Estimates for ideal, clean interfaces

At the ML-predicted r2SCAN+rVV10 level, P63/mmc Ta3AlC2(0001) on P21 Te2O5(001) (remark: this method failed a lab check: work of separation) shows a work of separation per unit area of 3.46 J/m².

According to ML-predicted r2SCAN+rVV10, Pnma GeSe(100) on P21 Te2O5(100) has a work of separation per unit area of 1.28 J/m².